RbAlSe₂ [Fddd], 300 K by ML-r²SCAN+rVV10 -> median speed (heat carriers) 1.80 km/s